Br at the O position in Sr2CaO3 (P-3m1) was studied in ML-r²SCAN with HSE06 band edges (remark: further charges may be stable), where its (+/0) level relative to the valence band maximum equals 4.86 eV. Antisite K on the H sublattice in K2B4N5H (P21/c) was studied in ML-DD-RSH-CAM (remark: further charges may be stable), where its (+/0) level relative to the valence band maximum equals 1.68 eV. Within ML-DD-RSH-CAM, a vacant As site in Ra3Si2As4 (C2/c) (remark: further charges may be stable) is found to have a (+/0) level relative to the valence band maximum of 1.44 eV. Mg on Cu's site in Cu3VTe4 (P-43m) was studied in ML-r²SCAN+rVV10 with HSE06 band edges (remark: further charges may be stable), where its (+/0) level relative to the valence band maximum equals 0.44 eV. Within ML-r²SCAN with HSE06 band edges, a native O interstitial in CsRb2Ho(PO4)2 (P-3m1) (remark: further charges may be stable; 4f levels left out) is found to have a (+/0) level relative to the valence band maximum of 1.27 eV. Within ML-DD-RSH-CAM, a native Hf interstitial in HfGa12Bi6Se2O38 (P1) (remark: further charges may be stable) is found to have a (+/0) level relative to the valence band maximum of 3.37 eV. Within ML-DFT (r2SCAN), Co at the Hf position in HfO2 (Pca21) (remark: further charges may be stable) is found to have a (+/0) level relative to the valence band maximum of 0.94 eV. Within ML-hybrid DFT (HSE06), N at the O position in La2MgPtO6 (P21/c) (remark: further charges may be stable) is found to have a (+/0) level relative to the valence band maximum of 0.96 eV. Within ML-hybrid DFT (HSE06), vanadium at the Be position in BeSiN2 (Pna21) (remark: further charges may be stable) is found to have a (+/0) level relative to the valence band maximum of 3.54 eV. A vacant N site in Ni10H6N2O4 (P-1) was studied in ML-r²SCAN+rVV10 with HSE06 band edges (remark: further charges may be stable), where its (+/0) level relative to the valence band maximum equals 1.36 eV. Within ML-DD-RSH-CAM, H on O's site in TaV3Po4O18 (Pbca) (remark: further charges may be stable) is found to have a (+/0) level relative to the valence band maximum of 2.77 eV. O vacancy in Sr4Sb2O (I4/mmm) was studied in ML-DD-RSH-CAM (remark: further charges may be stable), where its (+/0) level relative to the valence band maximum equals 1.45 eV.